Properties predicted by machine learning for possibly hypothetical materials (not first-principles results)

ML-r²SCAN+rVV10 with HSE06 band edges predicts that trigonal SiTe2(0001) deposited on cubic Lu2O3(110) (remark: this method failed a lab check) has an electron Schottky barrier of 4.02 eV. ML-r²SCAN+rVV10 predicts that amorphous 48.1Al2O3-51.9TiO2 (mol%) (remark: a learned potential made the glass) has a ΔEf of -3.25 eV/atom. ML-r²SCAN+rVV10 predicts that Fm-3m Al(110) on Fm-3m Au(110) (remark: this method failed a lab check) has an ideal work of separation (W_sep) of 2.90 J/m2. ML-r²SCAN gives a neutral vacant F site in Hf2NaBaF11 in I4_1/a (fluorine chemical potential at its upper limit) a formation enthalpy of 6.56 eV. ML-r²SCAN+U predicts that HfCrSbO6 in P4_2nm has a shear modulus μ of 110 GPa. ML-r²SCAN predicts that ordered NiZr2Sn0.5Si1.5 in I4/m has an intraband plasma frequency of 2.37 eV. ML-r²SCAN+rVV10 gives ordered SnMoBr4.5Cl1.5 in Cm a mh* of 2.66 m_e. ML-HSE06+SOC gives GaAs0.1875P0.8125/In0.3125Al0.6875As0.9375P0.0625 on In0.1875Ga0.8125As(001) (remark: this method failed a lab check) a hole barrier from GaAs0.1875P0.8125 into In0.3125Al0.6875As0.9375P0.0625 of 0.21 eV. ML-r²SCAN gives Cs2Ag2SnTe4 in Ibam an effective mass of electrons of 0.47 m_e. ML-r²SCAN predicts that Ru9MgPd2 in R-3m has an intraband plasma frequency of 4.69 eV. ML-HSE06 predicts that Al16Ni9La2 in Immm has an estimated E_gap of 0.00 eV. ML-r²SCAN with HSE06 band edges gives In on 3C-SiC(110) (remark: this method failed a lab check) an electron Schottky barrier of 0.69 eV. ML-r²SCAN predicts that KH2AsO4 in Fdd2 has an estimated E_gap of 4.91 eV. ML-r²SCAN gives ZnHf48Ca15N16 in Fmm2 a shear modulus μ of 60 GPa. ML-r²SCAN predicts that a neutral vacant O site in NaAmS2O8 in P-1 (oxygen chemical potential at its upper limit) has a formation enthalpy of 2.18 eV. ML-r²SCAN with HSE06's shift predicts that amorphous Si45B31Ba24 oxide (remark: a learned potential made the glass; this method failed a lab check) has an estimated Eg (Tauc) of 6.53 eV. ML-r²SCAN predicts that Ni5TiC2 in I4/mmm has a shear modulus μ of 90 GPa. ML-r²SCAN+U+rVV10 predicts that the (112) ordered W0.5Mo0.5O2 surface in I4_1/amd has an ionization potential of 5.32 eV. ML-r²SCAN with HSE06 band edges predicts that YSb on Ge(110) (remark: this method failed a lab check) has an electron Schottky barrier of 0.56 eV. ML-r²SCAN predicts that a neutral Ta vacancy in Zr3Ta3C in Fd-3m (Ta-rich) has a formation enthalpy of 2.63 eV. ML-r²SCAN predicts that Ga2YGdO6 in Pmc2_1 has a K0 of 197 GPa. ML-r²SCAN predicts that Pt3Al4TiTa4 in P-3m1 has a K0 of 193 GPa. ML-r²SCAN+rVV10 gives amorphous La53Sr25Hf22 oxide (remark: a learned potential made the glass) a Young's modulus (Y) of 78 GPa. ML-r²SCAN gives Cs3EuGe3O8(OH)2 in Pnma an effective mass of electrons of 25.7 m_e. ML-r²SCAN+rVV10 predicts that the (010) Ge4SiTe6 surface in Cc (from the bulk band edges) has an ionization potential of 4.85 eV. ML-r²SCAN+rVV10 predicts that Pd and Zn on each other's sites in NiPdZnGa in Cmm2 (charge: 0) has an E_f (close antisite pair) of 0.49 eV. ML-r²SCAN+rVV10 with HSE06 band edges predicts that hexagonal LaCu2(10-10) deposited on orthorhombic LaAsTe(001) (remark: this method failed a lab check) has an electron Schottky barrier of -0.04 eV. ML-r²SCAN gives ScAl3 on ZnS(110) a γ_int of 0.02 J/m2. ML-r²SCAN gives Hg2CoCd2Se5 in P2_1/c a direction-averaged phonon thermal conductivity of the isotopically pure crystal at room temperature from the Boltzmann transport equation with r2SCAN of 0.60 W/(m K). ML-r²SCAN gives the (100) Fe4Sr3O9 surface in P-1 (from the bulk band edges) an ionization potential of 4.47 eV. ML-r²SCAN gives MnZrGe in P6_3/mmc an enthalpy of formation of -0.61 eV/atom. ML-r²SCAN+rVV10 predicts that amorphous Si13Ge17Te55Se15 (remark: a learned potential made the glass) has a ΔEf of -0.03 eV/atom.